ML-r²SCAN gives K3Sc6Pd8Au4 in Cmc21, #36 a shear elastic modulus of 17.5 GPa.